Estimated by a model fitted to DFT

Co$_{2}$MnGa (100) with a NbRh$_{3}$ (100) overlayer | surrogate r²SCAN+rVV10 | work of separation W$_{sep}$: 5.9 J/m^2
hexagonal Si$_{3}$N$_{4}$ (10$\bar{1}$0) with a ScGe$_{2}$ (021) overlayer | surrogate r²SCAN+rVV10 (remark: this method failed a lab check: work of separation) | work of separation W$_{sep}$: 1.9 J/m^2
P-6m2 MoC(10-10) on I4/mcm Pt3Ge(101) | surrogate r²SCAN+rVV10 | work of separation W$_{sep}$: 3.6 J/m^2
P-62m TaN(10-10) on Pm-3m TiRu(100) | surrogate r²SCAN+rVV10 | work of separation W$_{sep}$: 4.5 J/m^2
R-3c IrF3(10-11) on P2/c MgWO4(010) | surrogate r²SCAN+rVV10 | work of separation W$_{sep}$: 0.9 J/m^2
R-3m CdCl2(0001) on I41/amd TbPO4(100) | surrogate r²SCAN+rVV10 | work of separation W$_{sep}$: 0.4 J/m^2
CaTiO$_{3}$ (010) with a MoO$_{3}$ (100) overlayer | surrogate r²SCAN+rVV10 | work of separation W$_{sep}$: 0.8 J/m^2
Mo$_{2}$C (101) with a TiW (110) [bcc (110)] overlayer | surrogate r²SCAN+rVV10 | work of separation W$_{sep}$: 4.9 J/m^2
YB$_{2}$ (10$\bar{1}$1) with a RuAl (110) overlayer | surrogate r²SCAN+rVV10 | work of separation W$_{sep}$: 3.4 J/m^2
CsN$_{3}$ (110) with an InGaAs$_{2}$ (100) [zincblende (110)] overlayer | surrogate r²SCAN+rVV10 | work of separation W$_{sep}$: 0.2 J/m^2
Nb (110) on top of OsB$_{2}$ (110) | surrogate r²SCAN+rVV10 (remark: this method has passed no lab check, and failed one on pairs that react) | work of separation W$_{sep}$: 5 J/m^2
TaSi$_{2}$ (0001) with a tetragonal MoO$_{2}$ (100) overlayer | surrogate r²SCAN+rVV10 | work of separation W$_{sep}$: 2.2 J/m^2